Properties predicted by machine learning:

ML-r2SCAN+rVV10 gives GdIn13Se21 [R3] a c-axis electron effective mass of 0.146 m_0.
ML-r2SCAN+rVV10 predicts that Ag3TaTe2S2 [Fmm2] has a c-axis electron effective mass of 0.93 m_0.
ML-r2SCAN meta-GGA gives Sb5O6(PO4) [P2_12_12_1, no. 19] a c-axis electron effective mass of 2.9 m_0.
ML-r2SCAN meta-GGA predicts that AgBSe2 [I-42d, no. 122] has a c-axis electron effective mass of 0.29 m_0.
ML-r2SCAN+U predicts that Cd3Fe2TiO8 [I-42m, no. 121] has a c-axis electron effective mass of 0.57 m_0.
ML-r2SCAN+U predicts that inverse spinel CuCo2O4 [Imma, no. 74] has a c-axis electron effective mass of 3.3 m_0.
ML-r2SCAN+rVV10 gives K8LaGd7Po2Te14 [R-3m] a c-axis electron effective mass of 1.35 m_0.
ML-r2SCAN meta-GGA predicts that K12Ga6Sn2Ge3Se [P-3m1, no. 164] has a c-axis electron effective mass of 1.00 m_0.
ML-r2SCAN meta-GGA predicts that Li15Y3Ho2P10 [P-3m1, no. 164] has a c-axis electron effective mass of 0.94 m_0.
ML-r2SCAN meta-GGA predicts that ZnGa2SiAs4 [I-4] has a c-axis electron effective mass of 0.171 m_0.
ML-r2SCAN+rVV10 predicts that RbCdRhI6 [P312, no. 149] has a c-axis electron effective mass of 4.9 m_0.
ML-r2SCAN meta-GGA predicts that CaGe2O5 [Pbam, no. 55] has a c-axis electron effective mass of 0.34 m_0.